Output of a DFT surrogate for known or invented materials (not simulated directly)

We ran ML-r2SCAN+rVV10 on a film of orthorhombic Rb2ZnCl4(010) on orthorhombic VB(010) (remark: this method failed a lab check) and found that its work of separation (WoS) is 1.06 J/m².

When a film of orthorhombic SrV2O6(001) on hexagonal ZnS(10-10) [4H polytype] is calculated with ML-r2SCAN+rVV10 (remark: this method failed a lab check), the work of separation (WoS) is 0.56 J/m².

We ran ML-r2SCAN+rVV10 on a film of tetragonal MoO2(100) on cubic GaSb(111)A (remark: this method failed a lab check) and found that its work of separation (WoS) is 0.86 J/m².

We ran ML-r2SCAN+rVV10 on a film of tetragonal NbBO4(110) on cubic Rb2SnCl6(111) (remark: this method failed a lab check) and found that its work of separation (WoS) is 0.26 J/m².

When a film of rhombohedral PrAlO3(01-12) on cubic BeS(110) is calculated with ML-r2SCAN+rVV10 (remark: this method failed a lab check), the work of separation (WoS) is 1.65 J/m².

When Fm-3m CsF(100) on P-3m1 Ge2As2Te5(0001) is calculated with ML-r2SCAN+rVV10 (remark: this method failed a lab check), the work of separation (WoS) is 0.21 J/m².

We ran ML-r2SCAN+rVV10 on a film of cubic NiAl(110) on SiC(110) (F-43m) (remark: this method failed a lab check) and found that its work of separation (WoS) is 2.90 J/m².

When a film of orthorhombic Pt2Ge3(100) on rhombohedral Ca2AsI(0001) is calculated with ML-r2SCAN+rVV10 (remark: this method failed a lab check), the work of separation (WoS) is 0.43 J/m².